CsK3Rb4ZrPo4Au4 (P-42c) | ML-DFT-HSE06 | predicted energy gap 1.78 eV
C6H20N3O8P (P21) | ML-r²SCAN+rVV10 | bulk modulus B 21.0 GPa
Cu2ZnO3 (Pmmn, no. 59), at T = 300 K | ML-DFT-r2SCAN | lattice thermal conductivity κ_pure of isotopically pure material 11.1 W/(m·K)
Te0.73Ga0.21Se0.06 glass | ML-r²SCAN+rVV10 (remark: a learned potential made the glass) | E_form -0.12 eV atom⁻¹